formula & functional & remark & electron barrier [eV] \\
\hline
MoP(10-10) on top of MgO(100), lattice match 2 & ML-r2SCAN+rVV10 with HSE06 band edges & this method failed a lab check & 4.85 \\
ZrSiSe(001) on top of Mg4Nb2O9(0001) & ML-r2SCAN+rVV10 with HSE06 band edges & this method failed a lab check & 3.78 \\
Pm-3m FeCo(110) on P212121 BaGeO3(001) & ML-r2SCAN+rVV10 with HSE06 band edges & this method failed a lab check & 0.82 \\
NbGe2(10-10) on top of BaTe(100) & ML-r2SCAN+rVV10 with HSE06 band edges & this method failed a lab check & 0.56 \\
CuAu3(110) on top of Cs2ZrCl6(100) & ML-r2SCAN+rVV10 with HSE06 band edges & this method failed a lab check & 1.33 \\
Bi(01-12) on top of Y6WO12(10-11) & ML-r2SCAN+rVV10 with HSE06 band edges & this method failed a lab check & 0.79 \\
WTe2(001) on top of Cu2CdSiS4(010) & ML-r2SCAN+rVV10 with HSE06 band edges & this method failed a lab check & 1.22 \\
Fe4N(111) on top of CsCuO(100) & ML-r2SCAN+rVV10 with HSE06 band edges & this method failed a lab check & 1.04 \\